According to ML-r2SCAN with HSE06 band edges, a PdBi2/Si(100) Schottky junction, with B segregation (remark: this method failed a lab check) has a hole barrier of 0.42 eV.